Approximate values from a learned model for real and hypothetical materials

P42/mnm TiO2(100) on Fm-3m NaCl(100) / ML-r2SCAN+rVV10 with HSE06 band edges / conduction band offset Ec(TiO2) − Ec(NaCl): -3.52 eV
Y18GaTe7As2P8 in R-3m / ML-r2SCAN / Re(ε) at 633 nm: 5.0
ZrNb2Te5 in I4mm / ML-r2SCAN / phonon free energy Fph(298 K): -40 meV atom⁻¹
Y4Cu8Sn9O33 in R3 / ML-r2SCAN shifted to the HSE06 gap / predicted optical absorption onset relative to Eg: 0.048 eV
Zn2(CrO3)(CrO4) in R3, at 300 K / ML-r2SCAN / lattice thermal conductivity of a polycrystal with 100 nm grains: 1.42 W/m·K
Cs3GeZn2F9 in P-3m1 / ML-r2SCAN shifted to the HSE06 gap / coefficient of direct absorption for 589 nm light: 0.0 per μm
Ca3Hf2ZrSi6O21 in P21 / ML-r2SCAN / stiffness coefficient c13: 71 GPa
ordered Mg0.25Hg0.25Zn0.5Se in I-42m, Mn_{i} defect / ML-r2SCAN+rVV10, against HSE06's band edges / depth ΔE of the deepest defect level from the closer of Ec and Ev: 0.51 eV
Cmcm V2B3(010) deposited on Pm-3m YB6(110) / ML-r2SCAN+rVV10 / contact potential across the interface: -1.02 eV
Cu2ZnSi in Cmcm / ML-r2SCAN / average interband contribution to Im(ε) in the 800–2500 nm range: 36.9
AlN(10-10) covered by Ta2B / ML-r2SCAN with HSE06 band edges (remark: this method failed a lab check) / p-type barrier height: 3.21 eV
Fr4PbF6 in R-3c / ML-r2SCAN shifted to the HSE06 gap / Abbe number: 44.5